the NiTe2/1L-SnSe2 contact was studied in ML-r2SCAN+rVV10, where its unrelaxed work of separation equals 0.32 J/m².

monolayer PtS2 on ZrSiS was studied in ML-r2SCAN+rVV10, where its unrelaxed work of separation equals 0.28 J/m².